{"compound": "ML WSe₂/IrTe₂", "method": "ML-r2SCAN+rVV10", "unrelaxed work of separation [J/m²]": 0.32}
{"compound": "ML MoSSe (S side down)/graphite", "method": "ML-r2SCAN+rVV10", "unrelaxed work of separation [J/m²]": 0.33}
{"compound": "ML PtSe₂/Ag(100)", "method": "ML-r2SCAN+rVV10", "unrelaxed work of separation [J/m²]": 0.91}
{"compound": "ML Bi₂Te₃/Au(110)", "method": "ML-r2SCAN+rVV10", "unrelaxed work of separation [J/m²]": 0.90}
{"compound": "monolayer SnSe on W(110)", "method": "ML-r2SCAN+rVV10", "unrelaxed work of separation [J/m²]": 3.78}
{"compound": "ML HfS₂/Pb(100)", "method": "ML-r2SCAN+rVV10", "unrelaxed work of separation [J/m²]": 0.41}
{"compound": "ML BiOBr/NiTe₂", "method": "ML-r2SCAN+rVV10", "unrelaxed work of separation [J/m²]": 0.24}
{"compound": "ML GeS/Sn(101)", "method": "ML-r2SCAN+rVV10", "unrelaxed work of separation [J/m²]": 0.46}
{"compound": "ML MoSSe (Se side down)/TaN(110)", "method": "ML-r2SCAN+rVV10", "unrelaxed work of separation [J/m²]": 1.36}
{"compound": "monolayer SnSe on Y(10-10)", "method": "ML-r2SCAN+rVV10", "unrelaxed work of separation [J/m²]": 4.08}
{"compound": "ML MoS₂/Ti₃C₂Cl₂", "method": "ML-r2SCAN+rVV10", "unrelaxed work of separation [J/m²]": 0.29}
{"compound": "ML Bi₂Te₃/Ta₂Se", "method": "ML-r2SCAN+rVV10", "unrelaxed work of separation [J/m²]": 0.30}
{"compound": "monolayer PbI2 on Cu(111)", "method": "ML-r2SCAN+rVV10", "unrelaxed work of separation [J/m²]": 0.42}
{"compound": "ML MoSSe (Se side down)/Nb₂CS₂", "method": "ML-r2SCAN+rVV10", "unrelaxed work of separation [J/m²]": 0.36}
{"compound": "ML α-In₂Se₃ (tetrahedral In down)/Pb(100)", "method": "ML-r2SCAN+rVV10", "unrelaxed work of separation [J/m²]": 0.28}
{"compound": "monolayer α-In2Se3 (tetrahedral In down) on Pt3Sn(111)", "method": "ML-r2SCAN+rVV10", "unrelaxed work of separation [J/m²]": 0.49}
{"compound": "ML GaS/Ag(100)", "method": "ML-r2SCAN+rVV10", "unrelaxed work of separation [J/m²]": 0.47}
{"compound": "ML WSi₂N₄/Co(101̄0)", "method": "ML-r2SCAN+rVV10", "unrelaxed work of separation [J/m²]": 0.54}
{"compound": "ML PbI₂/Au(100)", "method": "ML-r2SCAN+rVV10", "unrelaxed work of separation [J/m²]": 0.44}
{"compound": "ML h-BN/NbS₂", "method": "ML-r2SCAN+rVV10", "unrelaxed work of separation [J/m²]": 0.29}
{"compound": "ML GaTe/VN(100)", "method": "ML-r2SCAN+rVV10", "unrelaxed work of separation [J/m²]": 0.40}
{"compound": "ML GaS/Ir(110)", "method": "ML-r2SCAN+rVV10", "unrelaxed work of separation [J/m²]": 1.43}
{"compound": "ML PdSe₂/In(001)", "method": "ML-r2SCAN+rVV10", "unrelaxed work of separation [J/m²]": 0.68}
{"compound": "monolayer PtTe2 on Cd(0001)", "method": "ML-r2SCAN+rVV10", "unrelaxed work of separation [J/m²]": 0.57}